Estimated by a model fitted to DFT

crystal; space group; case; functional; remark; result
theta-aluminium oxide; -; Be interstitial neighboring the Cr interstitial; estimated DFT-HSE06; shallow levels aren't counted; trap level E_t − E_v (5+/4+) 0.44 eV
zinc-blende SiGe; -; F incorporated on the Si sublattice neighboring the Na interstitial, ordered alloy structure; ML-DFT-HSE06; shallow levels aren't counted; trap level E_t − E_v (2+/+) 0.28 eV
HfSiO4; I41/amd; I on O's site next to Ti on Hf's site; surrogate DFT-HSE06; shallow levels aren't counted; trap level E_t − E_v (0/-) 5.75 eV
hafnium dioxide; Pca21, No. 29; Cu incorporated on the Hf sublattice neighboring In incorporated on the Hf sublattice; ML-DFT-HSE06; shallow levels aren't counted; trap level E_t − E_v (+/0) 0.61 eV